Surrogate-model predictions

{"formula": "silicon", "case": "Ag replacing a Si atom paired with S substituting for Si", "xc": "ML-predicted HSE06", "fixed-charge binding energy for Ag_Si(0) + S_Si(+2) → Ag_Si–S_Si(+2) [eV]": 1.42}
{"formula": "monoclinic Ga2O3", "case": "Ca_Ga substitution paired with a K_i interstitial", "xc": "ML-estimated HSE06", "binding energy (Fermi level at the conduction band's bottom) [eV]": 0.6}